Crystal	Symmetry	System	Theory	Remark	Result
AuCa4Cu	No. 15	-	ML-GGA-PBEsol	-	phonon-limited resistivity at 300 K 30.9 μΩ cm
Rb3Sc2Te6Th	No. 12	-	ML-r²SCAN+rVV10	-	estimated band gap 0.00 eV
Al2La5Rh11Zn12	No. 129	-	ML-r²SCAN	-	formation energy -0.67 eV/atom
Mg3VO4	Cmmm	-	ML-r²SCAN and HSE06	-	electronic permittivity 3.43
O3SnSr	No. 140	substitutional lithium impurity at the strontium site	ML-r²SCAN with HSE06 band edges	further charges may be stable	transition level above valence band (0/-1) 0.93 eV
NiTe2/1L-MoTe2 contact	-	-	ML-r²SCAN+rVV10	-	unrelaxed work of separation 0.31 J/m²
K12Pr10S20Se3	No. 3	selenium antisite on the potassium site	ML-HSE	further charges may be stable; 4f levels left out	transition level above valence band (+1/0) 0.63 eV
Nd3Ge2S8Br	C2/c	(110) surface, from the bulk band edges	ML-r²SCAN	4f levels left out	ionization energy 6.69 eV